According to ML-DFT-HSE06, the (110) surface of NiIn(LuO3)2 (P-1) (from the bulk band edges) has a CBM depth below vacuum of 4.0 eV.
According to ML-r2SCAN+rVV10, Ta3SBrI6 (P3m1) has a density ρ of 7.1 g/cm3.
According to ML-r2SCAN+rVV10, Bi3PSe3 (P21/m) has a predicted direct band gap deformation potential ∂Eg,dir/∂ln V of 3.8 eV.
At the ML-r2SCAN+U+rVV10 shifted to the HSE06 gap level, MnSnI6 (P-31m) shows a zero-frequency electronic refractive index of 2.4.